Machine-learning estimates, not calculations

surrogate r2SCAN+rVV10 run on MgPd (110) grown on TiAl3 (112) finished: work of separation per unit area = 2.78 J/m²
surrogate r2SCAN+rVV10 run on Pd (001) bonded to MgSiN2 (100) (remark: this method failed its lab check) finished: interface separation energy = 2.44 J/m²
surrogate r2SCAN+rVV10 run on Zr (10-11) grown on BiTaO4 (100) (remark: this method failed a lab check: work of separation) finished: work of separation per unit area = 3.63 J/m²
surrogate r2SCAN+rVV10 run on CuScO2 (10-10) grown on SiGe (110) finished: work of separation per unit area = 1.02 J/m²
surrogate r2SCAN+rVV10 run on RuAl (110) grown on GaGeTe (0001) (remark: this method failed a lab check: work of separation) finished: work of separation per unit area = 1.04 J/m²
surrogate r2SCAN+rVV10 run on Ta2N (0001) grown on SrPd5 (11-21) finished: work of separation per unit area = 4.53 J/m²
surrogate r2SCAN+rVV10 run on Nb(110) on Bi2O3(010) (bismite structure) (remark: this method failed a lab check: a work of adhesion's change between two substrates) finished: interface separation energy = 2.14 J/m²
surrogate r2SCAN+rVV10 run on BaNbO3 (100) grown on InP (110) (remark: this method failed a lab check: work of separation) finished: work of separation per unit area = 0.98 J/m²
surrogate r2SCAN+rVV10 run on Rh2P (110) grown on CeO2 (110) (remark: this method failed a lab check: work of separation) finished: work of separation per unit area = 1.82 J/m²
surrogate r2SCAN+rVV10 run on PtCoO2 (01-12) grown on WSe2 (0001) (remark: this method failed a lab check: work of separation) finished: work of separation per unit area = 0.54 J/m²
surrogate r2SCAN+rVV10 run on Im-3m Fe(110) on C2/m Pt3Si(11-1) finished: work of separation per unit area = 4.3 J/m²
surrogate r2SCAN+rVV10 run on Ni3C (01-12) grown on NdB6 (111) finished: work of separation per unit area = 3.15 J/m²
surrogate r2SCAN+rVV10 run on Fddd Sc2S3(001) on Pnma BaCu2Se2(001) finished: work of separation per unit area = 1.07 J/m²
surrogate r2SCAN+rVV10 run on R-3m Bi(0001) on P-3m1 TiS2(0001) (remark: this method failed a lab check: work of separation) finished: work of separation per unit area = 0.46 J/m²
surrogate r2SCAN+rVV10 run on NbGa3 (001) grown on CuInS2 (101) (remark: this method failed a lab check: work of separation) finished: work of separation per unit area = 1.45 J/m²
surrogate r2SCAN+rVV10 run on Sr (0001) grown on Si (111) (remark: this method failed a lab check: work of separation) finished: work of separation per unit area = 2.29 J/m²